Estimated by a model fitted to DFT

Crystal, Functional, Remark, Result
P-4m2 CdZnTe2(112) [zincblende (110)]/F-43m InSb(110), ML-predicted r2SCAN+rVV10, -, work of separation per unit area 0.9 J m-2
I4/mmm Ca4As2O(001)/F-43m AlSb(100), ML-predicted r2SCAN+rVV10, -, work of separation per unit area 1 J m-2
C2/m Ni3Sn4(100)/Cmcm Ta3N5(001), ML-predicted r2SCAN+rVV10, this method failed a lab check: work of separation, work of separation per unit area 2.2 J m-2
Sb(0001) on Ga-ended Ti2GaC(0001) (211 MAX structure), ML-predicted r2SCAN+rVV10, "this method has passed no lab check, and failed one on pairs that react", interface separation energy 0.8 J m-2
Pm-3m YMg(111)/Pm-3m TmMg(110), ML-predicted r2SCAN+rVV10, -, work of separation per unit area 1.9 J m-2
Fd-3m ZrMo2(111) on P6/mmm ThNi2(0001), ML-predicted r2SCAN+rVV10, -, work of separation per unit area 4.8 J m-2
I4/mmm MoSi2(110)/I4/mmm La2BiO2(103), ML-predicted r2SCAN+rVV10, -, work of separation per unit area 1.6 J m-2
Pm-3m NbO(100) on Fm-3m Li2S(110), ML-predicted r2SCAN+rVV10, this method failed a lab check: work of separation, work of separation per unit area 1 J m-2
Fd-3m C(110)/Cmc2_1 K2Se3(100), ML-predicted r2SCAN+rVV10, -, work of separation per unit area 1.3 J m-2
I4_1/a SrWO4(001)/F-43m AlAs(110), ML-predicted r2SCAN+rVV10, -, work of separation per unit area 0.8 J m-2
Ti-terminated CaTiO3(010) (orthorhombic perovskite structure)/Pd(001) interface, ML-predicted r2SCAN+rVV10, this method failed a lab check: a work of adhesion's change between two substrates, interface separation energy 1.5 J m-2
Pm-3m SrTl(111)/I4/mcm Ta5Ge3(110), ML-predicted r2SCAN+rVV10, -, work of separation per unit area 2.1 J m-2
F-43m LiZnN(100)/Fm-3m SrCl2(110), ML-predicted r2SCAN+rVV10, -, work of separation per unit area 0.7 J m-2
P4/mmm FePt(001)/R3m MoS2(0001), ML-predicted r2SCAN+rVV10, this method failed a lab check: work of separation, work of separation per unit area 1.8 J m-2
MoO2(100) (tugarinovite structure)/TiAl(101) interface, ML-predicted r2SCAN+rVV10, "this method has passed no lab check, and failed one on pairs that react", interface separation energy 2.8 J m-2
V(110) on BN(0001) (layered boron nitride structure), ML-predicted r2SCAN+rVV10, this method failed its lab check, interface separation energy 1.1 J m-2